# A fitted model's guesses for possibly hypothetical materials

Crystal	Symmetry	Case	Theory	Remark	Result
largely disordered Y₃Rh electrode on a-Al₂O₃	-	-	ML-r²SCAN	a learned potential made the glass; this method failed a lab check	effective gate work function φ_m,eff 3.3 eV
MoIn₆O₁₂	No. 148	(0001)-oriented surface, from the bulk band edges	ML-r²SCAN	-	ionization potential 7.2 eV